Source of all values: a machine-learned model estimating the named method's output, not calculations or measurements. Some random noise has been added.

With estimated HSE06, the binding energy of the complex (positive if bound) for neutral pair from neutral constituents for In on Zn's site next to Sb on Te's site in ZnTe (F-43m) is 2.4 eV.
Modelling an extra nickel atom between lattice sites at the interface of Si(111) with an overlayer of Ag3Sb (remark: an idealized interface) with estimated r²SCAN, one finds that the energy of segregation (dopant at the optimal interface site minus dopant in the semiconductor) is about -0.8 eV.
The binding energy (positive if they attract) (between neutral defects) for N on Ge's site next to Ta on Ge's site in zinc-blende SiGe (F-43m, an ordered alloy), according to estimated HSE06, is 1.2 eV.
For α-Ge containing the sodium interstitial attached to the vacancy-dopant cluster AlV, the capture energy (drop in energy on adding one neutral interstitial to the neutral cluster) expected from estimated HSE06 is 1.57 eV.
Evaluating the best-site segregation energy for one boron atom in place of a host Ge atom at the interface between Rh and Ge(100) (remark: an idealized interface) with estimated r²SCAN gives -0.24 eV.
Result for Ag(111) on CaMoO4(112) with 7.1e14 atoms/cm² of fluorine between them (remark: this method failed a lab check: a work of adhesion's change between two substrates), estimated r2SCAN+rVV10 level, work of separation: about 1.2 J m-2.
Checked the estimated HSE06 association energy (neutral pair from neutral constituents, positive = bound) for a vacancy–Mo defect pair (Va_{Hf}–Mo_{Hf}) in monoclinic HfO2 and got 3.1 eV.
For the neutral binding energy (referenced to the two isolated neutral defects, positive if pairing is favoured) of substitutional strontium on the W site next to the phosphorus-on-Se substitution in ML WSe2, estimated HSE06 yields 0.6 eV.
System: a Se dopant on an O site complexed with a vanadium interstitial defect in alpha-Al$_2$O$_3$; functional: estimated HSE06; complex binding energy (positive = bound) for neutral pair from neutral constituents: 0.1 eV.
Based on estimated HSE06, the binding energy for neutral pair from neutral constituents (energy released on pairing) for the V_O-Ta_i complex in bromellite (BeO) is estimated at 2.8 eV.
We report the estimated r²SCAN relaxed separation work (lower of the values for leaving the impurity on the film or on the substrate) for an overlayer of W(110) on HfN(110) with 0.58 ML of nitrogen at the buried interface (remark: not checked against measurements) as 3.3 J m-2.
As for Al(111) on MoSi2(001) with an amount of chlorine equivalent to 0.75 ML trapped beneath the film (remark: not checked against measurements), the relaxed work of separation (cost per unit area of detaching the film, with the impurity on the more favourable face) with estimated r²SCAN comes out at 0.2 J m-2.
With estimated HSE06, the binding energy for neutral defects (> 0 is attractive) for beryllium incorporated on the germanium sublattice next to lithium incorporated on the germanium sublattice in zinc blende Si0.5Ge0.5 (F-43m, cubic, ordered alloy structure) is about 1.0 eV.
Going by estimated HSE06, the binding energy of the complex (neutral pair from neutral constituents, isolated defects minus complex) for Sc(Ge)-Be(Ge) in zinc blende Si0.5Ge0.5 (chemically ordered alloy) should be about 0.72 eV.
For the complex formed by a substitutional Mg impurity at the Si site and a substitutional Fe impurity at the Si site in β-Si₃N₄ (P6₃/m), estimated HSE06 gives the binding energy (positive if they attract) (between neutral defects) as 1.3 eV.
Applied to carbon at a site normally held by Si at the buried interface of ScRh3-covered Si(110) (remark: an idealized interface), estimated r²SCAN gives the segregation energy (minimum dopant energy over interface sites minus its energy within the semiconductor) as -1.20 eV.
If estimated r²SCAN is used for the ScRu/Si(100) heterointerface hosting antimony substituting for Si (remark: an idealized interface), the resulting segregation energy (energy change on moving the dopant from inside the semiconductor to its most stable interface site) is -0.5 eV.
The impurity-modified work of separation for a film of Sn(100) on HfSi(210) with 4.7 nitrogen atoms per square nanometre at the interface (remark: this method has passed no lab check, and failed one on pairs that react), according to estimated r2SCAN+rVV10, is about 1.13 J m-2.
